Surrogate-model predictions

Q: What does estimated HSE06 give for a niobium atom occupying a hafnium lattice site paired with a niobium atom occupying a hafnium lattice site in monoclinic HfO2?
A: The complex binding energy (positive = bound) for E_F at the CBM is -0.09 eV.